Predictions of a model fitted to DFT for real and hypothetical materials:

CaAu5 on AlSb(001) | ML-DFT-r2SCAN | interface energy E_int -0.03 J m-2
LaRh3 on 4H-SiC (0001) | ML-DFT-r2SCAN | interface energy E_int 0.60 J m-2
RhGe on Cd2SeTe (110) | ML-DFT-r2SCAN | interface energy E_int 1.01 J m-2
CrSi on 6H-SiC (0001) | ML-DFT-r2SCAN | interface energy E_int 2.31 J m-2
TaGe2 on GaAs (110) | ML-DFT-r2SCAN | interface energy E_int 1.15 J m-2
NbB2 on ZnS (001) | ML-DFT-r2SCAN | interface energy E_int 0.84 J m-2
Ni5Ga3 on GaAs (001) | ML-DFT-r2SCAN | interface energy E_int 1.09 J m-2
V3Si on GaN (000-1) | ML-DFT-r2SCAN | interface energy E_int 0.95 J m-2
TiNi2Ga on ZnTe (110) | ML-DFT-r2SCAN | interface energy E_int 0.82 J m-2
Cu2As on AlN (10-10) | ML-DFT-r2SCAN | interface energy E_int 1.82 J m-2
CaAl2 on GaN (000-1) | ML-DFT-r2SCAN | interface energy E_int -0.34 J m-2
VSi2 on 3C-SiC (001) | ML-DFT-r2SCAN | interface energy E_int 2.66 J m-2
Gd on InAlP2 (001) | ML-DFT-r2SCAN | interface energy E_int -3.13 J m-2
Y3Si5 on 4H-SiC (000-1) | ML-DFT-r2SCAN | interface energy E_int 1.61 J m-2
ErZn12 on AlSb (001) | ML-DFT-r2SCAN | interface energy E_int 0.71 J m-2
Ta3B4 on CdZnTe2 (110) | ML-DFT-r2SCAN | interface energy E_int 1.76 J m-2
ScRu on β-Ga2O3 (001) | ML-DFT-r2SCAN | interface energy E_int -2.19 J m-2
CuAl2 on CdSe (0001) | ML-DFT-r2SCAN | interface energy E_int 0.37 J m-2
TiNi3 on AlAs (001) | ML-DFT-r2SCAN | interface energy E_int 1.19 J m-2
Ta2Co on Si (001), with interfacial As | ML-DFT-r2SCAN | interface energy E_int 0.38 J m-2
ScAs on N-terminated diamond (110) | ML-DFT-r2SCAN | interface energy E_int 4.67 J m-2
Pd2As on diamond (001) | ML-DFT-r2SCAN | interface energy E_int 4.35 J m-2
RuAl on AlN (000-1) | ML-DFT-r2SCAN | interface energy E_int 2.61 J m-2
YPt2 on Si(111), with segregated Al | ML-DFT-r2SCAN | interface energy E_int -0.16 J m-2